Compound  Functional  Remark  Schottky barrier height for electrons [eV]
InAs(110) covered by ReB2  ML-r2SCAN with HSE06 band edges  this method failed a lab check  -0.68